ML-HSE06, on the structure from r2SCAN gives AuKO2Tl2 in Pnnm an electronic permittivity in HSE06 of 5.6.
ML-r2SCAN predicts that KO2Y in R-3m has an electronic permittivity of 3.3.
ML-r2SCAN gives HfO7Sc2Sn in C2/m an electronic permittivity by r2SCAN of 4.2.
ML-HSE06 gives MgN2SrZn in I4mm an electronic permittivity of 5.4.
ML-r2SCAN predicts that Li4Al3P2Se2I3 in I-4m2 has an electronic permittivity by r2SCAN of 4.5.
ML-r2SCAN+U and HSE06 predicts that CoVO4 in I41md has an electronic permittivity of 9.
ML-r2SCAN predicts that Au3MoTe4 in P-43m has an electronic permittivity by r2SCAN of 12.
ML-HSE06 predicts that BaCa4Se5 in C2/m has an electronic permittivity of 4.9.
ML-r2SCAN predicts that Cu2GePbS4 in Ama2 has an electronic permittivity by r2SCAN of 9.
ML-HSE06 predicts that B2Gd2H2K2O18P4 in P-1 has an electronic permittivity of 2.6.
ML-HSE06 gives C9H6N2OS2 in P-1 an electronic permittivity of 3.4.
ML-r2SCAN+U and HSE06 gives O8TiV3 in Cc an electronic permittivity of 5.4.
ML-r2SCAN gives Sr2Zr2AgAsO9 in P-1 an electronic permittivity by r2SCAN of 4.3.
ML-r2SCAN predicts that MgZnSeS in Cmcm has an electronic permittivity by r2SCAN of 5.0.
ML-HSE06 gives Ca3N4SrTi in Cc an electronic permittivity of 5.2.
ML-HSE06 predicts that Ba2CaCu2MgO6 in P4/mmm has an electronic permittivity of 4.3.